| crystal | symmetry | case | functional | remark | result |
|---|---|---|---|---|---|
| ordered FCd$_{0.5}$Zn$_{0.5}$ | P4/mmm | (001) face | ML-DFT-r2SCAN | - | work function 3.82 eV |
| TaScC2 | R-3m | - | ML-r²SCAN, quasi-harmonic to first order | - | mean linear thermal expansion coefficient at 300 K from r2SCAN 6.1 ×10⁻⁶ K⁻¹ |
| orthorhombic Zn$_2$SnO$_4$ (010) [spinel (110)]/monoclinic HgCdO$_2$ (100) | - | - | ML-r²SCAN+rVV10 with HSE06 band edges | - | valence band lineup (Zn$_2$SnO$_4$ measured from HgCdO$_2$) -0.34 eV |
| Co$_4$Mn$_6$Ni$_{15}$Si$_{15}$ | P$\bar{1}$ | - | ML-DFT-r2SCAN | - | formation enthalpy -0.45 eV atom⁻¹ |
| Ta6Pd5Ir | C2/m | - | ML-DFT-r2SCAN | - | estimated E$_{gap}$ 0.00 eV |
| amorphous B$_{25.4}$Al$_{16.9}$O$_{46.2}$N$_{11.5}$ | - | - | ML-r²SCAN+rVV10 | a learned potential made the glass | per-atom formation energy -2.40 eV atom⁻¹ |
| IrO$_{47}$Zr$_{24}$ | P1 | neutral $\mathrm{V_{O}}$, O-rich conditions | ML-DFT-PBEsol | - | ΔE$_f$ 3.52 eV |
| amorphous B$_{18.9}$Mg$_{8.7}$Ti$_{5.9}$Si$_{5.9}$O$_{60.6}$ | - | - | ML-r²SCAN+rVV10 | a learned potential made the glass | per-atom formation energy -2.81 eV atom⁻¹ |